{"compound": "PtMn2Te6", "space_group": "P-31m, No. 162", "method": "ML-r2SCAN+rVV10", "bulk modulus B_0 [GPa]": 38.0}
{"compound": "Ca2SrEu3", "space_group": "P4/mmm, No. 123", "method": "ML-r2SCAN", "plasma frequency [eV]": 1.88}
{"compound": "Se8O", "space_group": "Pca21, No. 29", "method": "ML-r2SCAN+D4", "bulk modulus B_0 [GPa]": 14.0}
{"compound": "a-GeAsTe (atomic ratio Ge:As:Te = 18:26:56)", "method": "ML-r2SCAN with HSE06's shift", "remark": "a learned potential made the glass; this method failed a lab check", "predicted band gap energy by the Tauc method [eV]": 0.67}
{"compound": "As in Pd at 800 K", "method": "ML-r2SCAN", "GB segregation free energy [eV]": -0.63}
{"compound": "LiPSb2O8(010) slab", "space_group": "P2/c, No. 13", "method": "ML-r2SCAN", "surface energy per unit area [J/m2]": 0.82}
{"compound": "AlSb/MgS heterostructure (substrate: GaAs(001))", "method": "ML-HSE06 + SOC", "remark": "this method failed a lab check", "hole barrier from AlSb into MgS [eV]": 2.54}
{"compound": "a-CrBH (atomic ratio Cr:B:H = 41:57:2, 2.197 g/cc)", "method": "ML-r2SCAN+rVV10", "remark": "a learned potential made the glass", "Young's modulus [GPa]": 273}
{"compound": "Na2KSb", "space_group": "Cmcm", "system": "neutral K vacancy, K-rich", "method": "ML-r2SCAN", "energy of formation [eV]": 1.52}
{"compound": "Zr7Li2S9", "space_group": "P-6m2, No. 187", "method": "ML-r2SCAN", "predicted energy gap [eV]": 0.00}
{"compound": "orthorhombic Mo3Al2O12", "system": "antisite Mo on the Al sublattice (MoAl)", "method": "ML-r2SCAN with HSE06 band edges", "remark": "further charges may be stable", "acceptor ionization energy (0/1-) [eV]": 4.91}
{"compound": "MnSr2RbH6", "space_group": "Fm-3m, No. 225", "method": "ML-r2SCAN", "average electron effective mass [m_0]": 1.36}
{"compound": "GaPtPd2Ca2", "space_group": "Ibam, No. 72", "method": "ML-r2SCAN", "shear modulus of elasticity [GPa]": 25.5}
{"compound": "two-layer PtCl2O6 slab", "method": "ML-r2SCAN+rVV10", "remark": "this method failed a lab check", "separation energy per unit area [J/m2]": 0.318}
{"compound": "Sr6In5", "space_group": "Cm", "method": "ML-r2SCAN", "bulk modulus B_0 [GPa]": 26.0}
{"compound": "ZnMgNaKP2", "space_group": "Ibam, No. 72", "method": "ML-r2SCAN+rVV10", "m_h* [m_0]": 0.89}
{"compound": "SnCuAg2F8", "space_group": "P-1, No. 2", "method": "ML-r2SCAN", "low-frequency dielectric constant": 7.2}
{"compound": "CoCdTl2F6", "space_group": "R-3m, No. 166", "method": "ML-HSE06", "predicted energy gap [eV]": 4.04}
{"compound": "VMgRb2O4(110) slab", "space_group": "Pmn21, No. 31", "method": "ML-r2SCAN", "VBM depth below vacuum [eV]": 1.42}
{"compound": "NiAl(110)–single-layer MoSe2 interface", "method": "ML-r2SCAN+rVV10 with HSE06 band edges", "remark": "this method failed a lab check", "n-SBH [eV]": 0.68}
{"compound": "Hf14CaSmP8N8(010) slab", "space_group": "Pm, No. 6", "method": "ML-RPBE", "adsorption energy of atomic carbon at the GGA-RPBE level [eV]": 2.53}
{"compound": "Al", "space_group": "P63/mmc, No. 194", "system": "dilute Zn impurity", "method": "ML-r2SCAN", "enthalpy of solution from the pure element [eV]": 0.27}
{"compound": "Pd2MgLaP2", "space_group": "P-3m1, No. 164", "method": "ML-r2SCAN", "shear modulus of elasticity [GPa]": 39.0}
{"compound": "amorphous SiO2–HfO2 dielectric stack incorporating a layer of Ra–Ta–O with cation fractions of 50% Ra and 50% Ta", "method": "ML-r2SCAN", "remark": "a learned potential made the glass; this method failed a lab check; the HfO2 is largely crystalline", "ΔVt [V]": -0.754}
{"compound": "amorphous La68Mg21P11 oxide", "method": "ML-r2SCAN+rVV10", "remark": "a learned potential made the glass", "Young's modulus [GPa]": 81}
{"compound": "β-Al0.5Ga1.5O3/β-In0.5Al1.5O3 on β-Ga2O3(−201)", "method": "an ML model of a dielectric-dependent hybrid + SOC", "remark": "this method failed a lab check", "electron barrier from β-Al0.5Ga1.5O3 into β-In0.5Al1.5O3 [eV]": 0.63}
{"compound": "Dy2Pd2Mg", "space_group": "P4/mbm", "method": "ML-r2SCAN", "bulk modulus B_0 [GPa]": 83}
{"compound": "Pt4PdLa", "space_group": "P-6m2, No. 187", "method": "ML-r2SCAN", "intrinsic resistivity at 300 K [μΩ·cm]": 27.1}
{"compound": "Ni3Li2O2I4", "space_group": "C2/m, No. 12", "method": "ML-r2SCAN+U", "shear modulus of elasticity [GPa]": 13.5}
{"compound": "Ga2SiAg2O5", "space_group": "Pna21", "method": "ML-GW (G₀W₀@HSE06)", "predicted energy gap [eV]": 2.82}
{"compound": "Pt2SiP6", "space_group": "P21/c, No. 14", "method": "ML-HSE06", "high-frequency relative permittivity": 15.9}
{"compound": "Na(110) on MgWO4(010) (wolframite structure)", "method": "ML-r2SCAN+rVV10 with HSE06 band edges", "n-SBH [eV]": 0.29}